None of the values below was calculated or measured; each is a machine-learned estimate of what the named method would yield. Some random noise has been added.

Checked the surrogate HSE06 binding energy (positive if they attract) (between neutral defects) for Au on Si's site next to Hf on Ge's site in zinc-blende SiGe (F-43m, an ordered alloy) and got 1.1 eV.
Next is a substitutional silicon atom placed at the V3Ge-on-germanium(110) interface (remark: an idealized interface), where surrogate r2SCAN puts the interface segregation energy (lowest-energy interface site minus semiconductor bulk site) at about -0.45 eV.
Checked the surrogate HSE06 association energy (neutral pair from neutral constituents, > 0 is attractive) for Sn on Ge's site next to interstitial O in diamond-cubic Ge (Fd-3m) and got 0.1 eV.
At the surrogate r2SCAN+rVV10 level, the relaxed work of separation for a layer of bismuth(0001) on a substrate of nickel monosilicide (011) with oxygen at 12.9 atoms per nm² sandwiched between them (remark: this method has passed no lab check, and failed one on pairs that react) is 0.4 J m⁻².
The relaxed film-substrate work of separation for the rhodium(111)/Pt-terminated PtCoO2(0001) boundary decorated with 4.2e14 chlorine atoms per square centimetre (remark: not checked against measurements), according to surrogate r2SCAN, is 1.59 J m⁻².
Within surrogate r2SCAN, the best-site segregation energy for gold at an interstitial site at the plane of contact between pentatantalum trisilicide and silicon(111) (remark: an idealized interface) comes to -1.5 eV.
For boron on the Si sublattice placed at the Pt3In-on-silicon(110) interface (remark: an idealized interface), the surrogate r2SCAN bulk-to-interface segregation energy is about -0.80 eV.
Surrogate r2SCAN predicts the segregation energy (final minus initial energy as the dopant leaves the semiconductor interior for the best interface site) for carbon substituting for Ge where titanium monosilicide meets germanium(111) (remark: an idealized interface) to be about -1.0 eV.
When the F_i defect at the interface of Zr5Ge3 (Mn5Si3 type) on SiGe(110) (remark: an idealized interface) is treated with surrogate r2SCAN, the segregation energy (final minus initial energy as the dopant leaves the semiconductor interior for the best interface site) is -1.21 eV.
In the case of a vacant site bordered by one Sn and one In in substitutional positions in diamond cubic Si, the cluster binding energy (isolated neutral vacancy and dopants minus the neutral cluster) from surrogate HSE06 is 2.32 eV.
The entry for vanadium on Si's site next to interstitial Mn in zinc-blende SiGe (F-43m, an ordered alloy) records the surrogate HSE06 binding energy (positive if they attract) (between neutral defects) as about 1.5 eV.
At the surrogate r2SCAN+rVV10 level, the interfacial work of separation (both surfaces relaxed, impurity retained by the one that binds it more strongly) for magnesium(0001) in contact with scandium oxide (110) across an interface containing carbon at an areal density of 5.1 nm^-2 (remark: this method failed a lab check: a work of adhesion's change between two substrates) is about 0.8 J m⁻².
The surrogate r2SCAN+rVV10 data give the relaxed separation work (lower of the values for leaving the impurity on the film or on the substrate) for platinum(111)/corundum-structured alumina(11-20) with titanium at a coverage of 1/4 ML between film and substrate (remark: this method failed a lab check: a work of adhesion's change between two substrates) as 1.99 J m⁻².
Density functional theory with surrogate HSE06 puts the binding energy for neutral pair from neutral constituents (> 0 is attractive) for a Cr–Zn defect pair (Crᵢ–Znᵢ) in cubic Sc₂O₃ (Ia3̄) at about 0.7 eV.
Property: dopant segregation energy (best interface site relative to the semiconductor interior, negative if the interface is preferred); system: an interstitial nitrogen atom at the boundary between germanium(111) and a film of Ru2Si (remark: an idealized interface); surrogate r2SCAN value: -2.31 eV.
